None of the values below was calculated or measured; each is a machine-learned estimate of what the named method would yield. Some random noise has been added.

The estimated DFT (r2SCAN) value of the dopant segregation energy for indium on a host lattice site at the interface of Ti3Sb (relaxed from COD 1531827) on SiGe(100) (remark: an idealized interface) is about -0.60 eV.
The short answer is that the estimated DFT (r2SCAN) interface segregation energy (lowest-energy interface site minus semiconductor bulk site) for the Ga_Si substitutional defect at the interface that Si(100) forms with YCu5 (relaxed from COD 2106139) (remark: an idealized interface) is -1.2 eV.
Based on estimated hybrid DFT (HSE06), the binding energy E<sub>b</sub> for neutral defects (positive if bound) for the complex formed by a substitutional Ga dopant and a N interstitial defect in diamond cubic Si is estimated at 1.1 eV.
The predicted relaxed film-substrate work of separation for HfSi(111) covered first with sulfur at a dose of 2.1e14 cm^-2 and then with TiN(001) (remark: this method has passed no lab check, and failed one on pairs that react), using estimated r2SCAN+rVV10, is about 1.1 J/m².
With the estimated hybrid DFT (HSE06) functional, the incremental binding energy (separate cluster and interstitial minus the combined complex, all neutral) for an extra tantalum atom between lattice sites trapped by a complex of one vacancy and three Te on adjoining lattice sites in diamond cubic elemental silicon (Fd-3m, No. 227) works out to 1.08 eV.
Next is Al3Sc(111) on AlF3(01-12) with 2.8e14 fluorine atoms per square centimetre between them (remark: this method failed a lab check: a work of adhesion's change between two substrates), where estimated r2SCAN+rVV10 puts the work of adhesion (energy per area to part the interface into relaxed surfaces, leaving the impurity where the energy is lower) at about 0.67 J/m².
For a system consisting of ScZn12 (relaxed from COD 1527690) on Si(111) with bismuth occupying one Si site at the interface (remark: an idealized interface), the estimated DFT (r2SCAN) segregation energy (dopant energy at the best interface site minus that inside the semiconductor) is -0.96 eV.
Here the relaxed separation work for the Ga(010)/polar orthorhombic hafnia-structured ZrO2(110) stack with fluorine at 1.08 monolayer coverage between the layers (remark: not checked against measurements) is given by estimated DFT (r2SCAN) as 1.8 J/m².
